Estimates, from a fitted model

For each compound: ML-estimated Debye temperature [K]; ML-estimated average volume per atom [Å³ per atom]
ErMn6GaGe5 437 14.91
KNd2AgS4 249 25.2
GdGePd 258 19.62
Si6Rb8O5 232 26.2
TaNi2Sn 216 14.46
SnGe2Te4 158 30.0
Tl(NbS)2 231 19.76
Ni0.05PS0.01Te2.99 137 33.0
TaSi12Ni2W 565 13.93
SrZn2Si2O7 430 13.22
Gd0.94Ce0.06N 424 15.58
Sr2MgP4Fe3 365 18.59
Ca2MnZn2As2O2 275 16.36
Nb1.98Zr0.02Si 476 16.30
MgSnAu2 (I-42d) 173 19.18
Al2Fe (Fddd) 595 13.02